Machine-learning estimates, not calculations

diamond cubic Si, Al_Si-Pd_Si pair by ML-HSE06 → binding energy (Fermi level at the conduction band's bottom) 0.29 eV
HfZrO4 (Pc), Sc_Zr substitutional defect in the first coordination shell of substitutional Si on the Hf site, an ordered alloy by surrogate HSE06 → energy gain upon Sc_Zr(0) + Si_Hf(+1) → Sc_Zr–Si_Hf(+1) 0.36 eV
baddeleyite (ZrO2), N on the O sublattice immediately neighbouring the W-on-Zr substitution by estimated HSE06 → binding energy (Fermi level at the host's own trapped hole's level) -1.51 eV
bixbyite Y2O3, In on Y's site next to Nb on Y's site by ML-estimated HSE06 → binding energy (attraction positive) for In_Y(0) + Nb_Y(+1) → In_Y–Nb_Y(+1) 0.19 eV
rutile SnO2, substitutional Ga on the Sn sublattice beside a Ba_Sn substitution by ML-estimated HSE06 → pair binding energy for a Fermi level at the conduction band's bottom -0.45 eV
4H-SiC (P63mc), F replacing a C atom paired with a C interstitial by surrogate HSE06 → complex binding energy for total charge -1 4.81 eV
InGaZnO4 (P2/m), Ga_Zn-H_i complex, an ordered alloy by ML-predicted HSE06 → binding energy, neutral complex from neutral partners -0.49 eV
baddeleyite-type HfO2, V_O-Cu_i complex by ML-HSE06 → complex binding energy for total charge -3 1.47 eV